Predictions of a model fitted to DFT for real and hypothetical materials (not calculations)

ML-DD-RSH-CAM with spin-orbit coupling gives KMg3InS5 (space group P1) an estimated bandgap energy of 4.64 eV.